# Values estimated by a neural network for real and hypothetical materials (not first-principles results)

We ran ML-r2SCAN+rVV10 with HSE06 band edges on a film of tetragonal TiH2(101) on cubic GeTe(111) (remark: this method failed a lab check) and found that its n-type Schottky barrier height is 0.1 eV. When a film of cubic TiN(100) on orthorhombic SnS(100) is calculated with ML-r2SCAN+rVV10 with HSE06 band edges (remark: this method failed a lab check), the n-type Schottky barrier height is -0.1 eV. When P63/mcm Sc5Ge3(10-10) on Pm-3m SrZrO3(100) is calculated with ML-r2SCAN+rVV10 with HSE06 band edges (remark: this method failed a lab check), the n-type Schottky barrier height is 0.5 eV. When Fm-3m Ir2P(100) on F-43m AgI(100) is calculated with ML-r2SCAN+rVV10 with HSE06 band edges (remark: this method failed a lab check), the n-type Schottky barrier height is 1.2 eV. We ran ML-r2SCAN+rVV10 with HSE06 band edges on Fm-3m Pd(111) on I-42m Cu2HgSiTe4(001) (remark: this method failed a lab check) and found that its n-type Schottky barrier height is 0.3 eV. We ran ML-r2SCAN+rVV10 with HSE06 band edges on Fm-3m Rh(100) on P-3m1 La2O2Se(0001), fit 3 (remark: this method failed a lab check) and found that its n-type Schottky barrier height is 1.8 eV. We ran ML-r2SCAN+rVV10 with HSE06 band edges on a film of cubic NiMnSb(100) on hexagonal GaAs(11-20), lattice match 3 (remark: this method failed a lab check) and found that its n-type Schottky barrier height is 0.8 eV. When Pm-3m ScAl3(100) on Pnma Cd2GeAs4(100), fit 3 is calculated with ML-r2SCAN+rVV10 with HSE06 band edges (remark: this method failed a lab check), the n-type Schottky barrier height is 0.5 eV.